None of the values below was calculated or measured; each is a machine-learned estimate of what the named method would yield. Some random noise has been added.

The value we adopt for the ML-r2SCAN relaxed work of separation (impurity left on the energetically preferred surface) of the Au(111)/B-ended aluminium diboride-type NbB2(0001) interface after the addition of Ti at an areal density of 12.0 nm^-2 (remark: not checked against measurements) is about 3.72 J/m2.
For reference, the ML-r2SCAN+rVV10 relaxed interfacial work of separation for a layer of NiAl(110) on a substrate of Co2Si-type Ni2Si(210) with a sheet density of 9.7e14 H atoms per cm² sandwiched between them (remark: this method has passed no lab check, and failed one on pairs that react) is 2.00 J/m².
[ML-HSE06] The total binding energy (energy released on assembling the neutral cluster from isolated neutral defects) for the dopant-decorated vacancy As2BV in Ge is 3.3 eV.
Estimated relaxed adhesion energy (work per area to split the interface, minimized over which surface keeps the impurity) for Sn(100) on Ni2B(101) (CuAl2 structure) with 0.38 ML of S between them (remark: this method has passed no lab check, and failed one on pairs that react) (ML-r2SCAN+rVV10): 1.15 J/m².
For one Si atom in place of a host Ge atom at the interface of NiSi2 on Ge(110) (remark: an idealized interface), the segregation energy (final minus initial energy as the dopant leaves the semiconductor interior for the best interface site) expected from ML-r2SCAN is 0.0 eV.
For the Sb-on-Se substitution with the Zn-on-W substitution as its nearest neighbour in monolayer WSe2, ML-HSE06 gives the complex binding energy (sum of the two neutral formation energies minus that of the neutral pair) as 1.0 eV.
Going by ML-HSE06, the neutral binding energy (referenced to the two isolated neutral defects, positive if pairing is favoured) for the Zn adatom immediately neighbouring the Li-on-Te substitution in monolayer MoTe2 should be 1.73 eV.
